Estimated by a model fitted to DFT

monoclinic HfO2, interstitial Cr next to interstitial Li
functional: ML-estimated HSE06
stabilization energy of the pair in Cr_i(-1) + Li_i(0) → Cr_i–Li_i(-1): 0.75 eV